Estimates for ideal, clean interfaces

Task: estimate the surrogate r2SCAN+rVV10 result for hexagonal Tb(10-10) on a monoclinic YTaO4(001) substrate (remark: this method failed a lab check: work of separation).
Answer: work of separation 1.62 J/m²